At the ML-PBEsol level, ZrTi2ZnC [#123] shows a shear modulus of 100 GPa.
According to ML-r2SCAN, Fr5K2AsH4Au2 [#2] has a shear modulus of 4.59 GPa.
According to ML-r²SCAN+rVV10, PbCd2S3 [#31] has a shear modulus of 14.8 GPa.
At the ML-r2SCAN level, SrNiCuAl5 [#44] shows a shear modulus of 60 GPa.
According to ML-r²SCAN+rVV10, ScHf2Pd3 [#123] has a shear modulus of 36.0 GPa.
At the ML-r2SCAN level, Ta5Mo28PtW6 [#123] shows a shear modulus of 127 GPa.
According to ML-PBEsol, Sc2Mg4C [#166] has a shear modulus of 29.7 GPa.
At the ML-r2SCAN level, Li49HfNb7 [#144] shows a shear modulus of 9.2 GPa.